Learned estimates of DFT results:

Y2Ta3Ge4 [P21/c], (110) surface; ML-r²SCAN; work function φ 2.98 eV
W54Co39B7 glass (density 2.387 g/cm³); ML-r²SCAN (remark: a learned potential made the glass); static dielectric constant 17.6
orthorhombic CuCd2IS4 [Cmmm]; ML-r²SCAN; predicted VBM–CBM gap 0.00 eV
tetragonal LaAg2Bi2 [P4/nmm]; ML-r²SCAN; mean linear CTE at 300 K 18.2 10⁻⁶/K